Formula & Space group & Functional & Formation energy [eV per atom] \\
\hline
CdZnGeO3 & P2_1/c & ML-r2SCAN+rVV10 & -1.45 \\
hafnium tin oxide (HfSn2O6) & C2/m & ML-DFT-r2SCAN & -2.46 \\
magnesium titanium nitride (MgTi6N8) & Fm-3m & ML-DFT-r2SCAN & -1.69 \\
Sm18Si4In17 & R-3m & ML-DFT-r2SCAN & -0.67 \\